Surrogate-model predictions

{"compound": "CuAu-I ordered In0.5Ga0.5As", "space_group": "#115", "system": "aluminum–beryllium complex (Al_Ga–Be_Ga), modeled as an ordered alloy", "method": "surrogate HSE06", "Eb for (Al_Ga–Be_Ga)⁻ from Al_Ga⁰ + Be_Ga⁻ (energy released on pairing) [eV]": -0.02}
{"compound": "2H-aluminium nitride", "system": "barium–niobium complex (Ba_Al–Nb_Al)", "method": "surrogate HSE06", "Eb for (Ba_Al–Nb_Al)³⁺ from Ba_Al⁺ + Nb_Al²⁺ (energy released on pairing) [eV]": -0.28}